Machine-learning estimates for possibly hypothetical materials.

| crystal | theory | remark | work of separation [J/m²] |
|---|---|---|---|
| Pt(111) on NiGe(210) (MnP structure) | ML-r2SCAN+rVV10 | this method failed a lab check | 3.22 |